Approximate values from a learned model for known or invented materials

Calculations on antisite N on the Ge sublattice in Ba3Sr2Ge2N6 in C2/c (defect formation energy minimized over growth conditions) with ML-r2SCAN with HSE06 band edges (remark: further charges may be stable) yield a formation energy with the Fermi level at midgap of 2.69 eV. With an ML model of the study of a defect (r2SCAN, against HSE06's band edges), we obtain for Co in an interstitial position in YBiO3 in R3c (remark: further charges may be stable) a defect formation energy (DFE) with EF at the center of the band gap, under defect-favoring growth conditions of 2.53 eV.